Properties predicted by machine learning for known or invented materials (not simulated directly).

formula  symmetry  functional  K0 [GPa]
Co2 F8 Rh1  C2/m, No. 12  ML-r²SCAN  88